{"formula": "disilver carbonate", "sg": "C2/m", "xc": "ML-DFT (r2SCAN)", "CB1–CB2 separation [eV]": 2.6}
{"formula": "C3H5ClN2O", "sg": "P21/c", "xc": "ML-r2SCAN+rVV10", "CB1–CB2 separation [eV]": 0.0}
{"formula": "BaYCdBiS₅", "sg": "P-1", "xc": "ML-r2SCAN+rVV10", "CB1–CB2 separation [eV]": 0.3}
{"formula": "K₃Cd₄Sb₂As₃", "sg": "Pna2₁", "xc": "ML-r2SCAN+rVV10", "CB1–CB2 separation [eV]": 0.1}
{"formula": "Ge5TeSe4", "sg": "I4", "xc": "ML-r2SCAN+rVV10", "CB1–CB2 separation [eV]": 0.2}
{"formula": "Ra₅As₂O₂", "sg": "Ima2", "xc": "ML-r2SCAN+rVV10", "CB1–CB2 separation [eV]": 0.9}
{"formula": "AgBi₂O₃F", "sg": "P2₁/m", "xc": "ML-r2SCAN+rVV10", "CB1–CB2 separation [eV]": 0.8}
{"formula": "Cs4US5", "sg": "I4/m", "xc": "ML-r2SCAN+rVV10", "CB1–CB2 separation [eV]": 0.1}
{"formula": "FrEuI₃", "sg": "Cmcm", "xc": "ML-r2SCAN+rVV10", "CB1–CB2 separation [eV]": 0.2}
{"formula": "ordered Sn₀.₅Ge₀.₅S", "sg": "Pnma", "xc": "ML-r2SCAN+rVV10", "CB1–CB2 separation [eV]": 0.1}
{"formula": "AgMoIn2Ge2S8", "sg": "Imm2", "xc": "ML-DFT (r2SCAN)", "CB1–CB2 separation [eV]": 0.2}
{"formula": "MnScAlS₄", "sg": "Imma", "xc": "ML-r2SCAN+rVV10", "CB1–CB2 separation [eV]": 0.8}
{"formula": "HC₂N₃", "sg": "P-1", "xc": "ML-r2SCAN+rVV10", "CB1–CB2 separation [eV]": 0.5}
{"formula": "K₈HfTi₃Te₁₂", "sg": "Pccm", "xc": "ML-r2SCAN+rVV10", "CB1–CB2 separation [eV]": 0.0}
{"formula": "RbAuCl6", "sg": "R-3m", "xc": "ML-DFT (r2SCAN)", "CB1–CB2 separation [eV]": 0.4}
{"formula": "AlSrF₅", "sg": "C2/c", "xc": "ML-DFT (r2SCAN)", "CB1–CB2 separation [eV]": 2.0}